# Values estimated by a neural network for real and hypothetical materials (not first-principles results)

compound, space group, case, functional, remark, result
"Al0.9375Ga0.0625As/In0.25Al0.25Ga0.5P, pseudomorphic on AlAs(110)", -, -, ML-HSE06 with spin–orbit coupling, this method failed a lab check, Ev(Al0.9375Ga0.0625As) - Ev(In0.25Al0.25Ga0.5P) 0.01 eV
HfTaPt2, "P4/mmm, #123", -, ML-r2SCAN, -, ωp 6.18 eV
Sr3GaSb3, "Cmce, #64", "Mn-on-Ga substitution, in the growth environment that most promotes this defect", ML-r2SCAN+rVV10 with HSE06 band edges, further charges may be stable, E_form (EF at midgap) 0.26 eV
Ba3As4O, "P-3, #147", -, ML-r2SCAN+rVV10, -, estimated Eg 0.57 eV
(111)-oriented V5WMn4 surface, "P4/mmm, #123", -, ML-r2SCAN+rVV10, -, workfunction 4.21 eV
(001)-oriented Mn4Ga3Si surface, "P-1, #2", -, ML-r2SCAN, -, workfunction 4.31 eV
Ca3Ta6Ni8Ag2Ru5, P-3m1, (0001) surface, ML-RPBE, -, DFT-RPBE HCOO adsorption energy -2.16 eV
YFe2CoSi, "I4mm, #107", -, ML-r2SCAN, -, formation energy from the elements -0.32 eV/atom